1. Ga4SnSb2Te (I-42m): ML-r²SCAN+rVV10 isotope-pure κph at room temperature, averaged over directions (BTE, r2SCAN) 14.5 W/mK